{"formula": "tetragonal BaS3(001)/tetragonal ZnGeP2(100)", "xc": "ML-r²SCAN+rVV10 with HSE06 band edges", "valence offset (film less substrate) [eV]": -0.7}
{"formula": "interface between Pb(111) and V-terminated V3Si(001) (A15 type)", "xc": "ML-r²SCAN+rVV10", "remark": "this method failed a lab check", "work of separation [J/m²]": 2.1}